Calculated results with some random noise added

At the approximate DFT-HSE06 level, Sn on Ga's site next to a vacancy of N in wurtzite GaN [P63mc] shows a binding energy (positive if they attract) (Sn_Ga(+1) + v_N(-1) → Sn_Ga–v_N(0)) of 1.47 eV. According to approximate DFT-r2SCAN, hafnium interstitial migration in ordered zinc-blende In0.5Ga0.5As (2+ charge state) has a migration barrier (within the (0 0 1) plane) of 1.22 eV. At the approximate DFT-HSE06 level, the complex formed by an oxygen vacancy defect and magnesium substituting for silicon in α-quartz silicon dioxide shows a binding energy (positive if they attract) (Fermi level at mid-gap) of 3.07 eV. At the approximate DFT-HSE06 level, the complex formed by an aluminum vacancy defect and zinc substituting for aluminum in wurtzite aluminium nitride [P6_3mc] (remark: Zn_Al–v_Al can rearrange into a lower defect) shows a transition level above valence band (-2/-3) of 3.06 eV.